Surrogate-model predictions

| compound | theory | remark | work of separation [J/m²] |
|---|---|---|---|
| Pnma TiSi(110)/I41md TaP(103) | surrogate r2SCAN+rVV10 | - | 2.6 |
| Fd-3m PrPt2(111)/I41md NbP(001) | surrogate r2SCAN+rVV10 | - | 3.5 |
| R-3m B13C2(01-15)/Fm-3m Ir(100) | surrogate r2SCAN+rVV10 | - | 4.9 |
| Pm-3m YZn(100)/I4/mmm Ba4As2O(110) | surrogate r2SCAN+rVV10 | this method failed a lab check: work of separation | 1.1 |